compound & space group & case & functional & remark & acceptor ionization energy (0/−) [eV] \\
\hline
CeMgPa2O8 & I-4m2 & N at the O position (N_{O}) & ML-r2SCAN with HSE06 band edges & further charges may be stable & 1.62 \\
Mg4Te3S & Pmn21 & Li at the Mg position (Li_{Mg}) & ML-DD-RSH-CAM & further charges may be stable & 0.90 \\
SbAsS4 & P-1 & S vacancy & ML-DFT-HSE06 & further charges may be stable & 1.96 \\
Cu2HfTe2Se & C2/m & F at the Se position (F_{Se}) & ML-r2SCAN with HSE06 band edges & further charges may be stable & 0.90 \\